Machine-learning estimates, not calculations

ML-predicted r²SCAN+rVV10 gives LuPd(100) grown on MgO(100) (remark: this method failed a lab check: work of separation) a work of separation of 0.89 J/m².

ML-predicted r²SCAN+rVV10 predicts that P63/m Si3N4(0001) on R-3 BiI3(0001) has a work of separation of 0.75 J/m².

ML-predicted r²SCAN+rVV10 gives Ru7B3(11-20) grown on Mo(100) a work of separation of 5.65 J/m².

ML-predicted r²SCAN+rVV10 gives Hf5Si3(10-10) grown on cubic ZnS(100) (remark: this method failed a lab check: work of separation) a work of separation of 2.55 J/m².

ML-predicted r²SCAN+rVV10 gives an Y(0001)/Pb-terminated PbTiO3(100) (tetragonal perovskite structure) stack (remark: this method failed a lab check: a work of adhesion's change between two substrates) a work of separation of 1.86 J/m².

ML-predicted r²SCAN+rVV10 predicts that Fm-3m AcH2(111) on P63/mmc Ti2GaN(0001) has a work of separation of 2.29 J/m².

ML-predicted r²SCAN+rVV10 gives F-43m NiMnSb(111) on P63/mmc Os(10-10) a work of separation of 4.41 J/m².

ML-predicted r²SCAN+rVV10 gives HfN(100) grown on InP(110) (remark: this method failed a lab check: work of separation) a work of separation of 1.35 J/m².